ML-r2SCAN+rVV10 with HSE06 band edges predicts that the PbS (100)/ScAl₃N₄ (010) [wurtzite (11-20)] heterointerface has a valence offset (film less substrate) of 1.7 eV. ML-r2SCAN+rVV10 predicts that C2/c ZnSiO3(100) on P42/mnm MgF2(100) (remark: this method failed a lab check) has a work of separation of 0.7 J/m².